Machine-learning estimates for real and hypothetical materials (not first-principles results).

At the ML-r2SCAN+U level, Co₂CuO₄ in Pnma, #62 (remark: without LO-TO splitting) shows a highest optical phonon frequency at Γ of 707 cm-1.
At the ML-DFT-r2SCAN level, CsBS₃O₁₁ in Imm2, #44 (remark: without LO-TO splitting) shows a highest optical phonon frequency at Γ of 1397 cm-1.
According to ML-DFT-r2SCAN, TiCu2P4Pb3O16 in C2/m (remark: without LO-TO splitting) has a highest optical phonon frequency at Γ of 1156 cm-1.
According to ML-r2SCAN+U, CuGe(PO₄)₂ in P2₁/m, #11 (remark: without LO-TO splitting) has a highest optical phonon frequency at Γ of 1223 cm-1.
At the ML-DFT-r2SCAN level, Ba₂O₂ in P-6m2, #187 (remark: without LO-TO splitting) shows a highest optical phonon frequency at Γ of 229 cm-1.
According to ML-r2SCAN+U+rVV10, Rb₃V₂Cl₉ in P6₃/mmc, #194 (remark: without LO-TO splitting) has a highest optical phonon frequency at Γ of 373 cm-1.
At the ML-DFT-r2SCAN level, Mn₆AlPd₂₄Au₁₂ in P-3m1, #164 (remark: without LO-TO splitting) shows a highest optical phonon frequency at Γ of 231 cm-1.
According to ML-r2SCAN+rVV10, AsSe3S4 in Cc (remark: without LO-TO splitting) has a highest optical phonon frequency at Γ of 442 cm-1.
At the ML-DFT-r2SCAN level, FrRbVSe₃ in C2/m, #12 (remark: without LO-TO splitting) shows a highest optical phonon frequency at Γ of 397 cm-1.
According to ML-r2SCAN+rVV10, MgBeTe₂ in Amm2, #38 (remark: without LO-TO splitting) has a highest optical phonon frequency at Γ of 477 cm-1.
At the ML-DFT-r2SCAN level, Ba2Zn17 in P63/mmc (remark: without LO-TO splitting) shows a highest optical phonon frequency at Γ of 220 cm-1.
According to ML-DFT-r2SCAN, Zn₆Ge₃P₉Pd₂ in C2/m, #12 (remark: without LO-TO splitting) has a highest optical phonon frequency at Γ of 407 cm-1.
At the ML-DFT-r2SCAN level, Ta₂Cu₈BSe₃S₄ in C2, #5 (remark: without LO-TO splitting) shows a highest optical phonon frequency at Γ of 611 cm-1.
At the ML-DFT-r2SCAN level, Si₁₉Ge₂C₁₈ in Pc, #7 (remark: without LO-TO splitting) shows a highest optical phonon frequency at Γ of 944 cm-1.
At the ML-DFT-r2SCAN level, Al₇AsTe₁₆O₄₄ in P2₁, #4 (remark: without LO-TO splitting) shows a highest optical phonon frequency at Γ of 878 cm-1.
According to ML-DFT-HSE06, Sr₂TiTa₂SeO₁₂ in P3, #143 (remark: without LO-TO splitting) has a highest optical phonon frequency at Γ of 804 cm-1.
At the ML-DFT-r2SCAN level, Ca₃AgCl₇ in Cmcm, #63 (remark: without LO-TO splitting) shows a highest optical phonon frequency at Γ of 284 cm-1.
At the ML-DFT-r2SCAN level, Be2PdO3 in P42/mmc (remark: without LO-TO splitting) shows a highest optical phonon frequency at Γ of 893 cm-1.
At the ML-DFT-r2SCAN level, GeCuMgSiS4 in Pc (remark: without LO-TO splitting) shows a highest optical phonon frequency at Γ of 515 cm-1.
At the ML-DFT-r2SCAN level, CeThMn₄O₁₂ in P-31m, #162 (remark: without LO-TO splitting) shows a highest optical phonon frequency at Γ of 712 cm-1.
At the ML-r2SCAN+U level, Y₂InO₅ in I4₁md, #109 (remark: without LO-TO splitting) shows a highest optical phonon frequency at Γ of 721 cm-1.
At the ML-DFT-HSE06 level, BePO₂N in Cm, #8 (remark: without LO-TO splitting) shows a highest optical phonon frequency at Γ of 1197 cm-1.
According to ML-r2SCAN+rVV10, Ga₂Te₂S in I4₁md, #109 (remark: without LO-TO splitting) has a highest optical phonon frequency at Γ of 372 cm-1.
According to ML-r2SCAN0, La₄MgSi₃O₁₃ in F-43m, #216 (remark: without LO-TO splitting) has a highest optical phonon frequency at Γ of 994 cm-1.